Surrogate-model predictions

- ZrO2(111) (Fm-3m) with a LaSeF(10-12) (P63/mmc) overlayer: surrogate r2SCAN+rVV10 ideal work of separation 1 J/m²
- PdGe(111) (Pnma) with a W(100) (Im-3m) overlayer: surrogate r2SCAN+rVV10 ideal work of separation 4.17 J/m²
- YMg(110) (Pm-3m) with a Cr3C2(001) (Pnma) overlayer: surrogate r2SCAN+rVV10 ideal work of separation 3.36 J/m²
- Cmcm CaPtO3(010) on Ibam Ba2ZnAs2(110): surrogate r2SCAN+rVV10 ideal work of separation 1.98 J/m²
- Hf3Ge2(100) (P4/mbm) with a Pt(110) (Fm-3m) overlayer: surrogate r2SCAN+rVV10 ideal work of separation 5.95 J/m²
- GeO2(100) (P42/mnm) with a SrAl4O7(100) (C2/c) overlayer: surrogate r2SCAN+rVV10 ideal work of separation 0.47 J/m²
- Ga(010)/V-terminated VB2(0001) (aluminium diboride type): surrogate r2SCAN+rVV10 (remark: this method has passed no lab check, and failed one on pairs that react) ideal work of separation 3.99 J/m²
- BaMg2Sb2(0001) (P-3m1) with a NaBr(100) (Fm-3m) overlayer: surrogate r2SCAN+rVV10 ideal work of separation 0.43 J/m²